Surrogate-model predictions

According to estimated HSE06 hybrid DFT, O on N's site next to Sc on Si's site in Si2N2O in Cmc21 (remark: shallow levels aren't counted) has a trap level Et − Ev (0/2-) of 5.45 eV.

At the ML-HSE06 hybrid DFT level, the In–Nb complex (InHf–NbHf) in m-hafnium oxide (remark: shallow levels aren't counted) shows a trap level Et − Ev (0/1-) of 4.02 eV.

At the ML-HSE06 hybrid DFT level, the Be–Mo complex (BeGa–MoGa) in zincblende gallium antimonide in F4̄3m (remark: shallow levels aren't counted) shows a trap level Et − Ev (0/1-) of 0.54 eV.

At the surrogate HSE06 hybrid DFT level, the Fe–N complex (FeSc–NO) in C-type scandium oxide (remark: shallow levels aren't counted) shows a trap level Et − Ev (1+/0) of 2.09 eV.

According to ML-HSE06 hybrid DFT, the Ag–B complex (AgSi–BSi) in quartz (silica) in P3₂21 (remark: shallow levels aren't counted) has a trap level Et − Ev (3-/4-) of 5.4 eV.

According to surrogate HSE06 hybrid DFT, the Be–K complex (Beᵢ–Kᵢ) in hexagonal gallium nitride (remark: shallow levels aren't counted) has a trap level Et − Ev (3+/1+) of 2.89 eV.

At the ML-predicted HSE06 hybrid DFT level, the Cu–Zn complex (CuIn–ZnIn) in cubic indium oxide (remark: shallow levels aren't counted) shows a trap level Et − Ev (2+/1+) of 0.03 eV.

At the ML-predicted HSE06 hybrid DFT level, the In–P complex (InW–PS) in tungstenite (tungsten disulfide) in P6₃/mmc (remark: shallow levels aren't counted) shows a trap level Et − Ev (1-/2-) of 0.7 eV.

At the estimated HSE06 hybrid DFT level, the Bi–vacancy complex (BiGe–VGe) in diamond-cubic germanium (remark: shallow levels aren't counted) shows a trap level Et − Ev (2-/3-) of 0.6 eV.

According to ML-predicted HSE06 hybrid DFT, the Te–vacancy complex (TeF–VCa) in calcium fluoride in Fm3̄m (remark: shallow levels aren't counted) has a trap level Et − Ev (1-/2-) of 5.08 eV.

At the estimated HSE06 hybrid DFT level, interstitial K next to interstitial N in zinc-blende GaAs in F-43m (remark: shallow levels aren't counted) shows a trap level Et − Ev (1+/0) of 0.25 eV.

At the surrogate HSE06 hybrid DFT level, the Fe–Si complex (FeGa–SiGa) in β-gallium oxide (remark: shallow levels aren't counted) shows a trap level Et − Ev (1+/0) of 3.34 eV.

At the ML-HSE06 hybrid DFT level, Zn on Cd's site next to interstitial H in zinc-blende CdTe in F-43m (remark: shallow levels aren't counted) shows a trap level Et − Ev (1+/1-) of 1.4 eV.

At the surrogate HSE06 hybrid DFT level, Ta on Al's site next to Zr on Al's site in alpha-Al2O3 in R-3c (remark: shallow levels aren't counted) shows a trap level Et − Ev (2+/1+) of 4.72 eV.

According to ML-estimated HSE06 hybrid DFT, the La–N complex (La_{Hf}–Nᵢ) in HZO in Pc (long-range-ordered alloy) (remark: shallow levels aren't counted) has a trap level Et − Ev (2+/1+) of 1.39 eV.

According to ML-HSE06 hybrid DFT, a defect pair of a Cl interstitial defect and a vanadium interstitial defect in c-silicon (remark: shallow levels aren't counted) has a trap level Et − Ev (2+/1+) of 0.43 eV.

According to ML-HSE06 hybrid DFT, C on O's site next to Cu on Ge's site in α-quartz GeO2 in P3121 (remark: shallow levels aren't counted) has a trap level Et − Ev (2+/1+) of 1.62 eV.

At the estimated HSE06 hybrid DFT level, In on Zr's site next to N on O's site in ZrSiO4 in I41/amd (remark: shallow levels aren't counted) shows a trap level Et − Ev (0/1-) of 1.93 eV.

According to ML-estimated HSE06 hybrid DFT, the Re–F complex (Re_{Ti}–Fᵢ) in anatase titanium dioxide (remark: shallow levels aren't counted) has a trap level Et − Ev (1+/0) of 3.13 eV.

According to ML-HSE06 hybrid DFT, the Hf–Li complex (Hf_{Mg}–Liᵢ) in magnesium oxide in Fm3̄m (remark: shallow levels aren't counted) has a trap level Et − Ev (1+/0) of 6.29 eV.

According to estimated HSE06 hybrid DFT, Be on Y's site next to Zr on Y's site in cubic Y2O3 in Ia-3 (remark: shallow levels aren't counted) has a trap level Et − Ev (0/1-) of 5.22 eV.

At the estimated HSE06 hybrid DFT level, the W–vacancy complex (WB–VB) in hexagonal boron nitride (remark: shallow levels aren't counted) shows a trap level Et − Ev (2+/1+) of 0.88 eV.

At the surrogate HSE06 hybrid DFT level, Be on La's site next to Sr on La's site in hexagonal La2O3 in P-3m1 (remark: shallow levels aren't counted) shows a trap level Et − Ev (0/2-) of 1.28 eV.

According to estimated HSE06 hybrid DFT, the C–In complex (CSe–InZn) in zincblende zinc selenide (remark: shallow levels aren't counted) has a trap level Et − Ev (0/1-) of 0.62 eV.

According to surrogate HSE06 hybrid DFT, the F–Na complex (Fᵢ–Naᵢ) in 4H-silicon carbide (remark: shallow levels aren't counted) has a trap level Et − Ev (2+/0) of 0.57 eV.

According to ML-predicted HSE06 hybrid DFT, the Ba–Mo complex (BaW–MoW) in 2H-tungsten diselenide in P6₃/mmc (remark: shallow levels aren't counted) has a trap level Et − Ev (2-/3-) of 1.35 eV.

According to ML-estimated HSE06 hybrid DFT, the N–Na complex (NO–NaBe) in wurtzite beryllium oxide in P6₃mc (remark: shallow levels aren't counted) has a trap level Et − Ev (0/1-) of 2.99 eV.

At the ML-HSE06 hybrid DFT level, the B–H complex (B_{Zr}–Hᵢ) in monoclinic zirconia (remark: shallow levels aren't counted) shows a trap level Et − Ev (2+/1+) of 0.57 eV.

According to estimated HSE06 hybrid DFT, the Na–Ni complex (Na_{Al}–Niᵢ) in wurtzite aluminum nitride (remark: shallow levels aren't counted) has a trap level Et − Ev (1-/2-) of 3.89 eV.

According to surrogate HSE06 hybrid DFT, the Ba–C complex (BaMo–CMo) in 2H-molybdenum disulfide in P6₃/mmc (remark: shallow levels aren't counted) has a trap level Et − Ev (0/1-) of 0.53 eV.

At the ML-predicted HSE06 hybrid DFT level, the N–Ta complex (NO–TaZn) in IGZO in P2/m (long-range-ordered alloy) (remark: shallow levels aren't counted) shows a trap level Et − Ev (7+/2+) of 0.39 eV.

At the ML-HSE06 hybrid DFT level, the Y–vacancy complex (YCe–VCe) in cubic ceria (remark: shallow levels aren't counted) shows a trap level Et − Ev (0/1-) of 1.12 eV.